ML-r²SCAN with HSE06 band edges predicts that Ge vacancy in Ca2GeO4 (space group P21/c) (in the growth that favours it most) (remark: further charges may be stable) has an energy of defect formation with the Fermi level at the gap centre of 3.78 eV. an ML model of the study of a defect (r²SCAN, against HSE06's band edges) predicts that As replacing S (AsS) in AgGa5S8 (space group F-43m) (remark: further charges may be stable) has a defect formation energy at mid-gap under the most favorable growth conditions of 0.94 eV. ML-r²SCAN with HSE06 band edges predicts that Sb replacing Ta (SbTa) in Ba5Ta4O15 (space group P-3m1) (in the growth that favours it most) (remark: further charges may be stable) has an energy of defect formation with the Fermi level at the gap centre of -0.04 eV. ML-r²SCAN with HSE06 band edges gives N vacancy in Mg9TlC2N9 (space group Fdd2) (in the growth that favours it most) (remark: further charges may be stable) an energy of defect formation with the Fermi level at the gap centre of 1.20 eV. ML-r²SCAN with HSE06 band edges predicts that a Si-on-W antisite defect (SiW) in WSi2O7 (space group Pa-3) (in the growth that favours it most) (remark: further charges may be stable) has an energy of defect formation with the Fermi level at the gap centre of 3.69 eV. ML-r²SCAN with HSE06 band edges predicts that an interstitial Co atom (Co_i) in In3(PO4)2 (space group I-43d) (in the growth that favours it most) (remark: further charges may be stable) has an energy of defect formation with the Fermi level at the gap centre of 1.85 eV. an ML model of the study of a defect (r²SCAN+rVV10, against HSE06's band edges) predicts that Br replacing S (BrS) in CaCd4S5 (space group P3m1) (remark: further charges may be stable) has a defect formation energy at mid-gap under the most favorable growth conditions of -0.22 eV. ML-r²SCAN+rVV10 with HSE06 band edges gives Sb on Sn's site in Ag2SnTe2S (space group Cmc21) (in the growth that favours it most) (remark: further charges may be stable) an energy of defect formation with the Fermi level at the gap centre of 0.56 eV.